Surrogate-model predictions for known or invented materials

When an iron antisite on the cobalt site (Fe$_\text{Co}$) in CoFe$_2$S$_3$ in Pmmn, #59 is calculated with ML-DD-RSH-CAM (remark: further charges may be stable), the transition level above valence band (+1/0) is 0.79 eV.